A fitted model's guesses for known or invented materials (not simulated directly):

ML-r²SCAN run on monoclinic ScWO4 (P21/c, No. 14) finished: predicted E_gap with SO coupling = 0.4 eV